Estimated by a model fitted to DFT

According to ML-estimated r2SCAN+rVV10, YPt3(111) covered by Yb(111) has a work per unit area to separate the interface into two free surfaces of 3.08 J/m^2.
According to ML-estimated r2SCAN+rVV10, RbNdO2(0001) covered by Co2B(110) (remark: this method failed a lab check: work of separation) has a work per unit area to separate the interface into two free surfaces of 0.6 J/m^2.
According to ML-estimated r2SCAN+rVV10, PtSn(10-10) covered by HoAs(100) has a work per unit area to separate the interface into two free surfaces of 1.25 J/m^2.
According to ML-estimated r2SCAN+rVV10, P213 CoSi(100) on Pm-3m KHgF3(100) (remark: this method failed a lab check: work of separation) has a work per unit area to separate the interface into two free surfaces of 2.49 J/m^2.
At the ML-estimated r2SCAN+rVV10 level, Pb(111) covered by TiO(20-1) shows a work per unit area to separate the interface into two free surfaces of 1.33 J/m^2.
According to ML-estimated r2SCAN+rVV10, Ti6Ge5(110) covered by Pa(101) has a work per unit area to separate the interface into two free surfaces of 3.49 J/m^2.
According to ML-estimated r2SCAN+rVV10, NbRu(110) covered by TiN(100) has a work per unit area to separate the interface into two free surfaces of 3.11 J/m^2.
According to ML-estimated r2SCAN+rVV10, V2AlC(0001) covered by TiIr3(100) has a work per unit area to separate the interface into two free surfaces of 6.25 J/m^2.
At the ML-estimated r2SCAN+rVV10 level, Cu3Sn(001) covered by Ni(111) shows a work per unit area to separate the interface into two free surfaces of 3.13 J/m^2.
At the ML-estimated r2SCAN+rVV10 level, CsAuCl3(112) covered by Gd3GaO6(110) shows a work per unit area to separate the interface into two free surfaces of 1 J/m^2.
At the ML-estimated r2SCAN+rVV10 level, In(101) covered by HfC(100) shows a work per unit area to separate the interface into two free surfaces of 1.49 J/m^2.
At the ML-estimated r2SCAN+rVV10 level, a Ce(111) coating on Pd2Si(0001) (remark: this method has passed no lab check, and failed one on pairs that react) shows a reversible work per unit area to separate the interface into two free surfaces of 3.1 J/m^2.
According to ML-estimated r2SCAN+rVV10, P63/mcm Hf5Si3(0001) on P6/mmm YSi2(10-11) has a work per unit area to separate the interface into two free surfaces of 2.79 J/m^2.
At the ML-estimated r2SCAN+rVV10 level, Rb2O(111) covered by cubic CuI(110) shows a work per unit area to separate the interface into two free surfaces of 0.32 J/m^2.
According to ML-estimated r2SCAN+rVV10, GaP(100) covered by Cu3NbSe4(110) has a work per unit area to separate the interface into two free surfaces of 0.87 J/m^2.
According to ML-estimated r2SCAN+rVV10, ScAs(100) covered by ZrGe(110) has a work per unit area to separate the interface into two free surfaces of 1.27 J/m^2.